Calculated results with some random noise added

## C [Fd-3m], interstitial F atoms carrying total charge -1, diamond-cubic
approximate r2SCAN results
remark: r2SCAN's barrier changed by -0.70 eV from the smaller supercell to the larger, so it may not be converged in the cell's size; At the highest saddle the closed shell isn't the lowest electronic state
long-range migration barrier (in all three dimensions): 1.33 eV

## 4H-SiC, substitutional magnesium impurity at the silicon site adjacent to a substitutional vanadium impurity at the silicon site
approximate HSE06 results
transition level ε(1-/2-) measured from the VBM: 2.52 eV

## α-Al2O3, Y substituting for Al adjacent to the Zn-on-Al substitution
approximate HSE06 results
energy gain upon Y_Al(+1) + Zn_Al(+1) → Y_Al–Zn_Al(+2): 0.01 eV

## HfZrO4 [Pc], La on Zr's site next to a vacancy of O, an ordered alloy
approximate HSE06 results
defect-pair binding energy for La_Zr(-1) + v_O(0) → La_Zr–v_O(-1): 0.09 eV

## monoclinic ZrO2, nearest-neighbour pair of a single Hf atom replacing Zr and the La_Zr substitutional defect
approximate HSE06 results
binding energy (positive if they attract) (Fermi level at the conduction band's bottom): -0.13 eV

## monoclinic HfO2, Sn replacing a Hf atom next to interstitial H
approximate HSE06 results
binding energy (positive if they attract) (between neutral defects): 0.8 eV

## HfSiO4 [I41/amd], nearest-neighbor pair of a silicon vacancy and titanium on the hafnium site
approximate HSE06 results
remark: Ti_Hf–v_Si can rearrange into a lower defect
charge transition level (-1/-3) below the conduction band minimum: 4.25 eV

## β-Ga2O3, C on O's site next to interstitial Ga
approximate HSE06 results
remark: at or just beyond a band edge in HSE06
transition level above valence band (+1/-1): 4.11 eV

## diamond cubic Si [Fd-3m], single B atom replacing Si paired with interstitial Cr at nearest-neighbour distance
approximate HSE06 results
stabilization energy of the pair in B_Si(-1) + Cr_i(+1) → B_Si–Cr_i(0): 0.75 eV

## α-quartz SiO2, P_Si-F_i pair
approximate HSE06 results
remark: P_Si–F_i(0) is lower with its parts further apart; the host may rearrange around P_Si–F_i(-2)
thermodynamic charge transition level (0/-2) from the valence band: 6.12 eV

## wurtzite GaN, C replacing a Ga atom next to a Mn atom occupying a Ga site
approximate HSE06 results
+1/0 transition level relative to the CBM (downward): 2.32 eV

## ZnO [P63mc], P migration by the interstitial mechanism, wurtzite, charge +5
approximate HSE06 results
remark: r2SCAN's barrier changed by +0.45 eV from the smaller supercell to the larger, so it may not be converged in the cell's size; In r2SCAN another form that isn't compact lies up to 0.2 eV below the one that the barrier counts from
rate-limiting migration barrier (in all three dimensions): 2.97 eV

## bixbyite In2O3, Sn at an In site paired with an extra, interstitial F atom
approximate HSE06 results
remark: Sn_In–F_i(+1) is lower with its parts further apart; F_i can rearrange into a lower defect
binding energy (positive if they attract) (Sn_In(+1) + F_i(0) → Sn_In–F_i(+1)): -0.36 eV

## hexagonal La2O3, first-neighbour pair formed by a vacancy on the La sublattice and the F_O substitutional defect
approximate HSE06 results
remark: F_O–v_La can rearrange into a lower defect
binding energy evaluated at mid-gap: 0.76 eV

## bixbyite Y2O3, 1NN complex of an empty O lattice site with the O monovacancy
approximate HSE06 results
binding energy (positive if they attract) (between neutral defects): -0.18 eV

## zircon, ZrSiO4, Y on Zr's site
approximate HSE06 results
ε(+1/0) referenced to the valence band edge: 0.75 eV